Ti3La on amorphous SiO2 / ML-DFT (r2SCAN) (remark: a learned potential made the glass; this method failed a lab check) / effective work function 3.16 eV
a-HfO2/IrV interface / ML-DFT (r2SCAN) (remark: a learned potential made the glass; this method failed a lab check) / effective work function 4.17 eV
crystalline Ti3HfN4 on amorphous ZrO2 / ML-DFT (r2SCAN) (remark: a learned potential made the glass; this method failed a lab check) / effective work function 3.60 eV
a-HfO2/Pt3Sb interface / ML-DFT (r2SCAN) (remark: a learned potential made the glass; this method failed a lab check) / effective work function 4.88 eV
a-SiO2/Pb3Sr interface / ML-DFT (r2SCAN) (remark: a learned potential made the glass; this method failed a lab check) / effective work function 3.27 eV
NbY on amorphous SiO2 / ML-DFT (r2SCAN) (remark: a learned potential made the glass; this method failed a lab check) / effective work function 3.18 eV
a-Al2O3/Zr3Pt interface, interfacial oxygen 4.5 nm⁻² / ML-DFT (r2SCAN) (remark: a learned potential made the glass; this method failed a lab check) / effective work function 3.66 eV
a-HfO2/crystalline HfFeN2 interface / ML-DFT (r2SCAN) (remark: a learned potential made the glass; this method failed a lab check) / effective work function 3.83 eV
a-SiO2/Lu3W interface / ML-DFT (r2SCAN) (remark: a learned potential made the glass; this method failed a lab check) / effective work function 3.28 eV
a-HfO2/Ta3Mo interface / ML-DFT (r2SCAN) (remark: a learned potential made the glass; this method failed a lab check) / effective work function 3.76 eV
a-Al2O3/crystalline Zn3WN4 interface / ML-DFT (r2SCAN) (remark: a learned potential made the glass; this method failed a lab check) / effective work function 4.23 eV
a-HfO2/Ru3Pb interface / ML-DFT (r2SCAN) (remark: a learned potential made the glass; this method failed a lab check) / effective work function 4.30 eV
a-HfSiO4/NbRu interface, interfacial oxygen 4.5 nm⁻² / ML-DFT (r2SCAN) (remark: a learned potential made the glass; this method failed a lab check) / effective work function 4.67 eV
crystalline V3MoN4 on amorphous ZrO2 with 7 O/nm² between them / ML-DFT (r2SCAN) (remark: a learned potential made the glass; this method failed a lab check) / effective work function 5.32 eV
a-HfSiO4/crystalline Ni3W interface / ML-DFT (r2SCAN) (remark: a learned potential made the glass; this method failed a lab check) / effective work function 4.60 eV
crystalline IrNb on amorphous HfO2 with 4.5 O/nm² between them / ML-DFT (r2SCAN) (remark: a learned potential made the glass; this method failed a lab check) / effective work function 4.50 eV
AlCd on amorphous HfO2 with 7 O/nm² between them / ML-DFT (r2SCAN) (remark: a learned potential made the glass; this method failed a lab check) / effective work function 3.84 eV
crystalline Nb3WC4 on amorphous ZrO2 / ML-DFT (r2SCAN) (remark: a learned potential made the glass; this method failed a lab check) / effective work function 4.05 eV
a-HfSiO4/Al3W interface, interfacial oxygen 4.5 nm⁻² / ML-DFT (r2SCAN) (remark: a learned potential made the glass; this method failed a lab check) / effective work function 4.02 eV
Tc3Zr on amorphous Al2O3 / ML-DFT (r2SCAN) (remark: a learned potential made the glass; this method failed a lab check) / effective work function 3.96 eV
a-SiO2/Mo3Pt interface / ML-DFT (r2SCAN) (remark: a learned potential made the glass; this method failed a lab check) / effective work function 4.27 eV
crystalline IrMo on amorphous ZrO2 / ML-DFT (r2SCAN) (remark: a learned potential made the glass; this method failed a lab check) / effective work function 4.37 eV
a-HfO2/TaZr interface / ML-DFT (r2SCAN) (remark: a learned potential made the glass; this method failed a lab check) / effective work function 3.55 eV
a-ZrO2/Hf3Pt interface / ML-DFT (r2SCAN) (remark: a learned potential made the glass; this method failed a lab check) / effective work function 3.67 eV
a-HfO2/PtW interface / ML-DFT (r2SCAN) (remark: a learned potential made the glass; this method failed a lab check) / effective work function 4.39 eV
crystalline Fe3Pt on amorphous HfO2 / ML-DFT (r2SCAN) (remark: a learned potential made the glass; this method failed a lab check) / effective work function 4.54 eV
a-ZrO2/largely disordered Be3Ni interface / ML-DFT (r2SCAN) (remark: a learned potential made the glass; this method failed a lab check) / effective work function 3.76 eV
a-SiO2/crystalline MoRu interface / ML-DFT (r2SCAN) (remark: a learned potential made the glass; this method failed a lab check) / effective work function 4.32 eV
a-ZrO2/crystalline Nb3Sn interface, interfacial oxygen 7 nm⁻² / ML-DFT (r2SCAN) (remark: a learned potential made the glass; this method failed a lab check) / effective work function 3.99 eV
crystalline Y on amorphous ZrO2 / ML-DFT (r2SCAN) (remark: a learned potential made the glass; this method failed a lab check) / effective work function 3.51 eV
a-HfO2/largely disordered Pt3V interface, interfacial oxygen 7 nm⁻² / ML-DFT (r2SCAN) (remark: a learned potential made the glass; this method failed a lab check) / effective work function 5.81 eV